These calculated values have been blurred a little, so none is exact

approximate HSE06 gives a vacancy on the C site paired with a H interstitial in C (Fd-3m) a binding energy (positive if they attract) (v_C(-1) + H_i(-1) → v_C–H_i(-2)) of 6.12 eV. approximate HSE06 predicts that a nearest-neighbor pair of a Cu_i interstitial and Al at a Hf site in monoclinic HfO2 (P21/c) has an association energy for Al_Hf(0) + Cu_i(+3) → Al_Hf–Cu_i(+3) of 0.98 eV. approximate HSE06 gives the Al_Si-P_Si complex in 4H-SiC a complex binding energy for total charge 0 of 0.22 eV. approximate HSE06 predicts that a complex of Cl replacing an O atom and Fe on the Ga site in beta-Ga2O3 (C2/m) has a E_B (neutral) of 1.21 eV. approximate HSE06 gives a Si_Al substitution beside substitutional Si on the Al sublattice in wurtzite AlN (P63mc) a neutral-state association energy of 0.89 eV. approximate HSE06 gives B at a site normally held by N and Mg on the B sublattice side by side in bulk hexagonal BN a neutral-state association energy of 3.29 eV. approximate HSE06 gives a complex of a single F atom replacing O and substitutional Al on the Ti site at nearest-neighbour separation in rutile TiO2 (remark: sensitive to the host's soft mode) a defect-pair binding energy for Al_Ti(-1) + F_O(+1) → Al_Ti–F_O(0) of 0.08 eV. approximate HSE06 gives a complex of a vacant Mo site and O at a site normally held by S at nearest-neighbour separation in bulk 2H-MoS2 a binding energy (positive if they attract) (Fermi level at the valence band's top) of 0.77 eV.